Neural-network predictions for known or invented materials (not first-principles results).

K$_{2}$TiO$_{2}$Se [Cmcm, orthorhombic]
functional: ML-r²SCAN+rVV10
universal anisotropy factor A$_{U}$: 4

MoCl$_{2}$ (molybdenum chloride) [C2/m, monoclinic]
functional: ML-r²SCAN+U+rVV10
universal anisotropy factor A$_{U}$: 5

Ba$_{3}$Ru$_{2}$OsO$_{9}$ (barium ruthenium osmium oxide) [R$\bar{3}$m, rhombohedral]
functional: ML-r²SCAN+U
universal anisotropy factor A$_{U}$: 0.6

In$_{2}$Se$_{8}$I [I422, tetragonal]
functional: ML-r²SCAN+rVV10
universal anisotropy factor A$_{U}$: 3

Mg5Rh4Ag [P4/mmm]
functional: ML-r²SCAN
universal anisotropy factor A$_{U}$: 0.4

Y2Co2Er [I4/mmm]
functional: ML-r²SCAN
universal anisotropy factor A$_{U}$: 0.3

LiGdS$_{2}$ (lithium gadolinium sulfide) [R$\bar{3}$m, rhombohedral]
functional: ML-r²SCAN+rVV10
universal anisotropy factor A$_{U}$: 1.0

Cr$_{2}$CdSe$_{4}$ (chromium cadmium selenide) [Fd$\bar{3}$m, cubic]
functional: ML-r²SCAN+rVV10
universal anisotropy factor A$_{U}$: 0.6

intermetallic Mg$_{12}$In$_{3}$Zn [P4/mmm, tetragonal]
functional: ML-r²SCAN
universal anisotropy factor A$_{U}$: 0.12

Y$_{6}$In$_{3}$CuTe$_{2}$Se$_{3}$S$_{2}$ [C2/m, monoclinic]
functional: ML-r²SCAN
universal anisotropy factor A$_{U}$: 0.7

Cu$_{2}$Ge$_{5}$Zn [I4/mmm, tetragonal]
functional: ML-r²SCAN
universal anisotropy factor A$_{U}$: 2.1

TiPt$_{4}$Ge$_{2}$ (titanium platinum germanide) [P4$_{2}$/mnm, tetragonal]
functional: ML-r²SCAN
universal anisotropy factor A$_{U}$: 0.9

intermetallic Ba$_{4}$Fe$_{3}$Pd$_{18}$W [P4/mmm, tetragonal]
functional: ML-r²SCAN
universal anisotropy factor A$_{U}$: 0.4

BaCo(SeO$_{4}$)$_{2}$ [R$\bar{3}$, rhombohedral]
functional: ML-r²SCAN+U
universal anisotropy factor A$_{U}$: 0.7

Np$_{2}$PtSe (neptunium platinum selenide) [P1, triclinic]
functional: ML-r²SCAN
universal anisotropy factor A$_{U}$: 0.6

CrCoBi$_{2}$O$_{6}$ (chromium cobalt bismuth oxide) [P1, triclinic]
functional: ML-r²SCAN+U
universal anisotropy factor A$_{U}$: 1.0